Estimates, from a fitted model

Columns: ML-estimated band gap [eV]; ML-estimated modulus of rigidity [GPa]; ML-estimated Debye temperature [K]; ML-estimated compression modulus [gigapascals]
Ag<sub>2</sub>KSe<sub>4</sub>Si: 2.05 12.4 175 35.2
NaAsN2: 3.85 57 524 91
Cs<sub>3</sub>Bi<sub>0.51</sub>In<sub>1.49</sub>Br<sub>9</sub>: 2.74 7.1 126 13.4
In<sub>0.88</sub>Al<sub>0.12</sub>As: 0.66 29.8 251 61
NaNiI3: 1.67 7.4 129 16.1
ClCuFeO<sub>2</sub>: 1.74 25.2 291 55
K<sub>0.06</sub>Rb<sub>0.94</sub>O<sub>2</sub>: 1.85 7.1 178 20.5
AlSe<sub>8</sub>Ta<sub>4</sub> (F-43m): 0.20 40.2 241 95
CsTi<sub>0.69</sub>W<sub>1.31</sub>O<sub>6</sub> (Fd-3m): 3.31 46.5 323 86
MoS1.01Se0.99 (P63/mmc): 1.66 38.0 283 52
K<sub>6</sub>CdTe<sub>3.6</sub>S<sub>0.4</sub>: 2.41 8.1 156 17.5
TiHSeO: 1.34 26.5 283 47.5
Zn<sub>0.96</sub>Mg<sub>0.04</sub>Te: 2.32 22.5 223 49.6
Fe<sub>2</sub>BP<sub>2.2</sub>As<sub>0.8</sub>O<sub>12</sub>: 3.24 45.9 511 73
CdCs<sub>2</sub>Se<sub>2</sub>: 3.13 7.9 131 18.2
Cd<sub>0.9</sub>Mg<sub>0.1</sub>Te: 1.71 13.5 159 41.0